Approximate values from a learned model for known or invented materials (not first-principles results).

[ML-r2SCAN+rVV10] Rb3Cs3MgBr8 (R-3m): hole effective mass mh* = 8.0 m0
[ML-r²SCAN] Sr2CdUO6 (P4/m, tetragonal): hole effective mass mh* = 1.86 m0
[ML-r²SCAN] Al2SiO4(CN2) (P-1): hole effective mass mh* = 4.1 m0
[ML-r2SCAN+rVV10] C10Hg16Cl4Se (C2/c, monoclinic): hole effective mass mh* = 0.68 m0
[ML-r²SCAN] Ba4Sr2Te3P6O27 (P-1): hole effective mass mh* = 10.5 m0
[ML-r2SCAN+rVV10] UTl4Sb2Pb2S9 (P1, triclinic): hole effective mass mh* = 4.4 m0
[ML-r2SCAN+rVV10] Cs2CdI4 (I-4, tetragonal): hole effective mass mh* = 1.98 m0
[ML-r2SCAN+rVV10] Rb5CoSe4 (Cmc2_1, orthorhombic): hole effective mass mh* = 10.5 m0
[ML-r²SCAN] SrGe3TiO9 (P-6c2, hexagonal): hole effective mass mh* = 3.7 m0
[ML-r²SCAN] NaSbS2 (C2/c, monoclinic): hole effective mass mh* = 0.35 m0
[ML-r2SCAN+rVV10] C17H11ScO4 (P-1, triclinic): hole effective mass mh* = 8.9 m0
[ML-r²SCAN] Na2HfAl2Si4O14 (I4_1/a, tetragonal): hole effective mass mh* = 10.2 m0
[ML-r2SCAN+rVV10] KTlCl4 (I4_1/a, tetragonal): hole effective mass mh* = 7.0 m0
[ML-r²SCAN] RbMnO4 (Pnma, orthorhombic): hole effective mass mh* = 8.8 m0
[ML-HSE06 + SOC] NaF (P-3m1, trigonal): hole effective mass mh* = 6.2 m0
[ML-r2SCAN+rVV10] CsTlGa2Cl8 (R-3, rhombohedral): hole effective mass mh* = 7.3 m0